Machine-learning estimates, not calculations

ML-r²SCAN+rVV10 run on Fm-3m VH2(111) on P-3m1 Ta2C(0001) finished: ideal work of separation (W_sep) = 5.02 J/m²
ML-r²SCAN+rVV10 run on TaNi3(100) (Pmmn) grown on FeNi(101) (P4/mmm) finished: ideal work of separation (W_sep) = 5.14 J/m²
ML-r²SCAN+rVV10 run on Pm-3m CuAu3(100) on P41212 MgAs4(100) (remark: this method failed a lab check: work of separation) finished: ideal work of separation (W_sep) = 1.4 J/m²
ML-r²SCAN+rVV10 run on Co(10-10) (P6_3/mmc) grown on ZrIr3(100) (Pm-3m) finished: ideal work of separation (W_sep) = 4.61 J/m²
ML-r²SCAN+rVV10 run on SiSe2(100) (Ibam) grown on MgAl2O4(111) (Fd-3m) finished: ideal work of separation (W_sep) = 0.62 J/m²
ML-r²SCAN+rVV10 run on SrSb2O6(10-11) (P-31m) grown on FeAs2(010) (Pnnm) finished: ideal work of separation (W_sep) = 0.99 J/m²
ML-r²SCAN+rVV10 run on P63/mmc Lu(0001) on R-3m B6P(0001) (remark: this method failed a lab check: work of separation) finished: ideal work of separation (W_sep) = 3.86 J/m²
ML-r²SCAN+rVV10 run on P4/mbm Nb3Si2(111) on Pbcn FeAl3Si2(100) finished: ideal work of separation (W_sep) = 3.37 J/m²
ML-r²SCAN+rVV10 run on Ru2B3(10-12) (P6_3/mmc) grown on TiAl(001) (P4/mmm) finished: ideal work of separation (W_sep) = 5.88 J/m²
ML-r²SCAN+rVV10 run on AlF3(01-12) (R-3c) grown on KCl(100) (Fm-3m) finished: ideal work of separation (W_sep) = 0.31 J/m²
ML-r²SCAN+rVV10 run on B(01-12) (R-3m) grown on SrO2(001) (I4/mmm) finished: ideal work of separation (W_sep) = 4.47 J/m²
ML-r²SCAN+rVV10 run on NiSb(10-10) (P6_3/mmc) grown on PbSb2O6(10-11) (P-31m) (remark: this method failed a lab check: work of separation) finished: ideal work of separation (W_sep) = 0.73 J/m²
ML-r²SCAN+rVV10 run on TiGa3(001) (I4/mmm) grown on PbTi3O7(100) (P2_1/m) (remark: this method failed a lab check: work of separation) finished: ideal work of separation (W_sep) = 1.51 J/m²
ML-r²SCAN+rVV10 run on Al(111) (Fm-3m) grown on Y6WO12(10-11) (R-3) (remark: this method failed a lab check: work of separation) finished: ideal work of separation (W_sep) = 1.59 J/m²
ML-r²SCAN+rVV10 run on Fm-3m VN(100) on I4/mmm WSi2(001) finished: ideal work of separation (W_sep) = 1.97 J/m²
ML-r²SCAN+rVV10 run on P-62m TaN(11-20) on Fm-3m HoS(100) finished: ideal work of separation (W_sep) = 1.9 J/m²